{"formula": "amorphous Hf90B10 oxide", "xc": "ML-r²SCAN+rVV10", "remark": "a learned potential made the glass", "formation energy relative to the pure elements [eV per atom]": -3.63}